Estimates for ideal, clean interfaces

surrogate r²SCAN+rVV10 run on film of Cd(0001) [P6_3/mmc] on AlP(110) [F-43m] (remark: this method failed a lab check: work of separation) finished: work of separation = 0.65 J/m²
surrogate r²SCAN+rVV10 run on film of Sr(111) on ZrO2-terminated cubic perovskite-structured BaZrO3(001) (remark: this method failed a lab check: a work of adhesion's change between two substrates) finished: work of separation = 1.18 J/m²
surrogate r²SCAN+rVV10 run on film of Sr3P4(010) [Fdd2] on Sc2O2S(0001) [P6_3/mmc] finished: work of separation = 0.65 J/m²
surrogate r²SCAN+rVV10 run on film of Mg(0001) [P6_3/mmc] on ZrIr3(100) [Pm-3m] finished: work of separation = 4.09 J/m²